* Cu (111)/β-YF3-structured YF3 (001): ML-r²SCAN+rVV10 with HSE06 band edges electron barrier 4.50 eV
* La6MgSn2S14 (space group P3, trigonal): ML-HSE06 electronic permittivity 6.18
* Ca3Co(CN)3 (space group P6_3/m, hexagonal), vacancy-mediated calcium self-diffusion, ion charge: 2, path: the easiest: ML-r²SCAN on a learned potential's paths migration barrier 1.21 eV
* TeO2-Bi2O3-Al2O3 glass (molar ratio 73.4:20.3:6.3): ML-r²SCAN with HSE06's shift (remark: a learned potential made the glass; this method failed a lab check) estimated Tauc gap 3.62 eV
* In2GeS (space group I-42d, tetragonal), (110)-oriented surface: ML-r2SCAN ionization potential 5.04 eV
* Ca4SiN4 (space group P-1): ML-r2SCAN hole mass 2.69 m_e
* ScInSe2 (space group R3m, rhombohedral), selenium-site nitrogen: ML-r²SCAN+rVV10 with HSE06 band edges (remark: further charges may be stable) transition level above valence band (0/-1) 0.01 eV
* La2PdZn5 (space group P4/m, tetragonal): ML-r2SCAN shear modulus 19.7 GPa